Approximate values: calculated results with some random noise added.

Next is vacancy-assisted diffusion of substitutional Zn on B sites in zinc-blende BN (net charge -4) (remark: The guest and the vacancy have formal charges of one sign, so they may repel, and be kept together only by the definition), where approximate DFT (r2SCAN) puts the top of the highest hop in which the guest moves at about 1.61 eV.
For the 2D heterostructure BiBrTe/MoS2, the electron barrier from the lower sheet into the upper at the approximate r²SCAN+rVV10 with HSE06 band edges level of theory is about -0.30 eV.
The approximate hybrid DFT (HSE06) prediction for the transition level above valence band (+1/0) of a P substitutional on N neighboring an As substitutional on N in alpha-GaN is about 1.22 eV.
Next is K-doped hcp-Co at 800 K, where approximate DFT (r2SCAN) puts the segregation energy at the deepest site at about -1.24 eV.
If approximate PBE0 is used for an O-site vacancy neighboring a Ca substitutional on La in rhombohedral perovskite LaAlO3, the resulting binding energy (positive if they attract) (Ca_La(-1) + v_O(+2) → Ca_La–v_O(+1)) is 0.43 eV.
We consider the arsenic impurity in a cavity of the amorphous Ti0.50(Si,Ge)0.50 overlayer at its contact with the Si0.5Ge0.5 substrate (site 3, neighbouring 3 Ti, 2 Ge and 2 Si, sample 17), for which the approximate r²SCAN (VASP, relaxed, force limit: 0.01) segregation energy from the bulk is about -0.62 eV.
With the approximate DFT (r2SCAN) functional, the binding energy (positive if they attract) (B_Mg(+1) + v_O(+2) → B_Mg–v_O(+3)) for an O-site vacancy neighboring a B substitutional on Mg in MgO (Fm-3m) (remark: B_Mg–v_O can rearrange into a lower defect) works out to 0.4 eV.
Our approximate DFT (r2SCAN) estimate of the lowest energy found relative to the nearest pair (charge +2, 4.44 Å apart) for a F substitutional on O neighboring an Al substitutional on Zn in InGaZnO4 (P2/m, ordered alloy) is -0.2 eV.
Within approximate DFT (r2SCAN), the migration barrier (along [1 -1 0]) for vacancy-assisted diffusion of substitutional Al on Ge sites in rutile GeO2 (net charge -5) (remark: The guest and the vacancy have formal charges of one sign, so they may repel, and be kept together only by the definition) comes to about 2.85 eV.
Checked the approximate hybrid DFT (HSE06) transition level below conduction band (0/-1) for a Mg substitutional on Si neighboring a B substitutional on Si in 4H-SiC (remark: B_Si–Mg_Si can rearrange into a lower defect) and got 2.65 eV.
Method: approximate r²SCAN (Ansatz, on VASP's structure); property: shift of the electron barrier; structure: the boron dopant replacing silicon at film site 2, next to 4 Ti and 4 Si atoms, in sample 3 of an amorphous Ti0.50Si0.50 contact to silicon; value: 0.0 eV.
Modelling a H interstitial defect neighboring a Te substitutional on Sb in GaSb-I (remark: the host may rearrange around Te_Sb–H_i(0); at or just beyond a band edge in HSE06) with approximate DFT (r2SCAN), one finds that the transition level above valence band (+2/0) is 0.2 eV.
Within approximate HSE06+SOC, the hole barrier from the first layer into the second for Al0.0625Ga0.9375P/Al0.6875Ga0.3125P on Al0.6875Ga0.3125P(001) comes to about 0.60 eV.
For the energy relative to the main interface site (in place of As, in the second atomic layer of GaAs) of the Al0.25Ga0.75As/GaAs(001) heterostructure with an interfacial As atom replaced by Bi (sheet concentration of 1.56×10¹⁴ atoms/cm²), approximate DFT (r2SCAN) yields about -0.02 eV.
Here the unrelaxed work of separation for a Mo3V gate on Al2O3 (remark: a learned potential made the glass) is given by approximate DFT (r2SCAN) as about 2.1 J/m².
For the Si0.75Ge0.25/Si(110) interface containing Cu interstitials (sheet concentration of 1.19×10¹⁴ atoms/cm²) (remark: the alloy is an ordered stand-in), the segregation energy (from the interior of Si0.75Ge0.25) at the approximate DFT (r2SCAN) level of theory is about -0.10 eV.
